ML estimates for possibly hypothetical materials (not calculations).

Compound  Symmetry  Theory  θD (from mean phonon frequency) [K]
CoY2GeO6  P21/c  ML-r²SCAN+U  672
Fe6Mn3LaF26  P21  ML-r²SCAN+U  517
Tl5CaSr5AsS12  C2/m  ML-DFT (r2SCAN)  266
Tm6Ni2Ge4Rh3  R-3  ML-DFT (r2SCAN)  252
ZnSiSb2  I-42d  ML-r²SCAN+rVV10  339
Ga2Zn4ZrLu2O12  P63mc  ML-DFT (r2SCAN)  647
Ta7B8SbPd8O48  C2/c  ML-DFT (r2SCAN)  926
In3P  Pnma  ML-DFT (r2SCAN)  218
Hg3Te2Cl2  I-42m  ML-r²SCAN+rVV10  180
InCa2AgSe4  I-42m  ML-r²SCAN+rVV10  255
CoSrLi2O4  I-42m  ML-r²SCAN+U  672
Y5Rb5Te2Se5S3  P1  ML-r²SCAN+rVV10  246
GaZr4C2  Cmcm  ML-DFT (r2SCAN)  515
MgBa3Te4  P-43m  ML-r²SCAN+rVV10  182
Cu2GaZnAl13O23  P-42m  ML-DFT (r2SCAN)  882
WUO5  Pbcm  ML-r²SCAN+U  659
Al6Nb7  R-3m  ML-DFT (r2SCAN)  437
SnPd2La  Pm-3m  ML-DFT (r2SCAN)  161
Ca3Sr4Ba2O9  P21  ML-DFT (r2SCAN)  437
Sn2GeCl6  P-1  ML-DFT (r2SCAN)  238
MnFeTi2Se6  P1  ML-r²SCAN+U  298
Al2MnO4  I41/a  ML-r²SCAN+U  841
BaAsRh  P-62m  ML-r²SCAN+rVV10  233
Ca3Mg2FeC6O18  P-1  ML-r²SCAN+U  1089
NaBiCl4  P212121  ML-r²SCAN+rVV10  255
ScInAg2S4  I-4  ML-DFT (r2SCAN)  341
LiCdVO4  Pna21  ML-DFT (r2SCAN)  716
Cd2TeS  I-42d  ML-r²SCAN+rVV10  262
FeBP2O6  C2/c  ML-r²SCAN+U+rVV10  995
BiAlLu2O6  C2  ML-DFT (r2SCAN)  635
Cs5GeSb3  Pnma  ML-r²SCAN+rVV10  146
CuInGeSe4  I-4  ML-DFT (r2SCAN)  282